Rough figures, taken from calculations and perturbed at random.

Entry for diffusion of the As$_{P}$-V$_{P}$ complex in zinc-blende GaP (#216, singly positive): approximate r2SCAN energy barrier for three-dimensional migration = about 2.2 eV.
With exchange and correlation described by approximate HSE06, the migration energy for two-dimensional diffusion in the (0 0 1) plane for Ga interstitial migration in wurtzite AlN (#186, triply positive) is about 1.3 eV.
In the case of Br migration by the interstitial mechanism in TiO2 (I41/amd, anatase, charge -1), the migration energy for two-dimensional diffusion in the (0 0 1) plane from approximate r2SCAN is about 0.77 eV.
When N migration by the vacancy mechanism in Al2O3 (C2/m, θ-phase, on O's site, paired with a vacancy of O, charge -1) (remark: At the highest saddle the closed shell isn't the lowest electronic state) is treated with approximate r2SCAN, the migration barrier height along [0 1 0] is about 4.27 eV.
Based on approximate HSE06, the energy barrier for three-dimensional migration for diffusion of the Cl$_{O}$-V$_{O}$ complex in rutile GeO$_2$ (#136, singly positive) is estimated at about 4.69 eV.
